Estimated by a model fitted to DFT

* C2/c Cu6Sn5(001) on Fm-3m PrN(100): ML-predicted r²SCAN+rVV10 (remark: this method failed a lab check: work of separation) interfacial work of separation 1.38 J m⁻²